Source of all values: a machine-learned model estimating the named method's output, not calculations or measurements. Some random noise has been added.

For a layer of Pt(111) on a substrate of La-ended X1 oxyorthosilicate-type La2SiO5(010) with 9.7 B atoms per square nanometre sandwiched between them (remark: not checked against measurements), the relaxed separation work (lower of the values for leaving the impurity on the film or on the substrate) expected from surrogate r2SCAN is 1.6 J/m².
Next is substitutional In placed at the ZrC-on-Si(111) interface (remark: an idealized interface), where surrogate r2SCAN puts the interface segregation energy (lowest-energy interface site minus semiconductor bulk site) at -0.89 eV.
With exchange and correlation described by surrogate HSE06, the trapping energy (energy released when the neutral cluster binds one more neutral interstitial) for an interstitial Mo atom trapped by a complex of one vacancy and one Sb on adjoining lattice sites in Ge (Fd-3m) is 2.8 eV.
Q: What is the surrogate r2SCAN+rVV10 relaxed interfacial work of separation for TiN(001) on rock salt-type HfC(001) with 0.60 ML of N between them (remark: this method has passed no lab check, and failed one on pairs that react)? A: about 1.0 J/m2.
For Sn(100) on Hf-ended orthorhombic perovskite-type SrHfO3(101) with C impurities at 4.5e14 cm⁻² trapped beneath the film (remark: not checked against measurements), the work of separation (relaxed separated slabs minus the joined interface, per unit area, with the impurity on its preferred side) at the surrogate r2SCAN level of theory is about 0.65 J/m².
This section concerns Pt occupying one Cd site in the first coordination shell of a single S atom replacing Te in CdTe (F-43m), whose pair binding energy (energy of the isolated neutral defects minus that of the neutral pair) in surrogate HSE06 is about 0.3 eV.
For the solute segregation energy (energy with the dopant at its preferred interface site less that with it in the semiconductor) for Sb occupying one Si site at the Si(111) face beneath a layer of TiNi2Ga (remark: an idealized interface), the surrogate r2SCAN value is -0.43 eV.
Surrogate r2SCAN minimum segregation energy (interface minus semiconductor interior, at the most favourable site) for the Pd_i defect at the boundary between Si(001) and a film of Mg (remark: an idealized interface): about -2.29 eV.
Turning to the Nb(110)/A-type sesquioxide-type La2O3(0001) junction incorporating C at an areal density of 6.4 nm^-2 (remark: this method failed a lab check: a work of adhesion's change between two substrates), the surrogate r2SCAN+rVV10 separation energy per unit area (after relaxation, impurity kept on the side that minimizes the energy) amounts to 1.2 J/m2.
The value we adopt for the surrogate r2SCAN segregation energy per dopant atom of the Ru interstitial in the interfacial region of Zr3Si2 (U3Si2 type)/Ge(111) (remark: an idealized interface) is -2.59 eV.
Applied to B substituting for Ge in the interfacial region of WSi2/Ge(001) (remark: an idealized interface), surrogate r2SCAN gives the segregation energy per dopant atom as -0.43 eV.
Based on surrogate HSE06, the binding energy (energy released when two neutral defects form a neutral pair) for Cu2O containing an interstitial Sc atom and interstitial Hf as nearest neighbours is estimated at 1.89 eV.
The surrogate HSE06 functional places the trap binding energy (last interstitial only, all species neutral, positive if trapped) for germanium containing one Pd atom in an interstitial position attached to a vacant site bordered by three C in substitutional positions at about 2.93 eV.
As for a layer of Ce(001) on a substrate of Zr-ended ZrB2(0001) (aluminium diboride structure) with a sheet density of 1.2e15 O atoms per cm² sandwiched between them (remark: this method has passed no lab check, and failed one on pairs that react), the interfacial work of separation (both surfaces relaxed, impurity retained by the one that binds it more strongly) with surrogate r2SCAN+rVV10 comes out at 2.90 J/m2.
Using surrogate r2SCAN, we find that the work of separation after relaxation for a layer of CoAl(110) on a substrate of LiAlO2(100) (γ-LiAlO2 structure) with an amount of B equivalent to 0.56 ML sandwiched between them (remark: not checked against measurements) is about 0.2 J/m².
According to surrogate HSE06, the total binding energy (energy released on assembling the neutral cluster from isolated neutral defects) for a cluster of two C and one N substituted next to a vacancy in Ge (Fd-3m) equals 2.0 eV.
Method: surrogate HSE06; property: pair dissociation energy (energy needed to split the neutral pair into isolated neutral defects); structure: a pair of adjacent defects in silicon comprising substitutional As and Nb on a host lattice site; value: 1.0 eV.
Surrogate r2SCAN segregation energy for the B interstitial at the Ta/Si(001) interface (remark: an idealized interface): -4.47 eV.
